β-(Al0.75Ga0.25)2O3/β-AlIn0.5Ga0.5O3 interface, pseudomorphic on β-Al1.5Ga0.5O3(−201); an ML model of a dielectric-dependent hybrid + SOC (remark: this method failed a lab check); ΔEc (β-AlIn0.5Ga0.5O3 relative to β-Al1.5Ga0.5O3): -1.20 eV
CaAsSe [I4/mmm]; ML-r²SCAN; formation energy: -1.36 eV/atom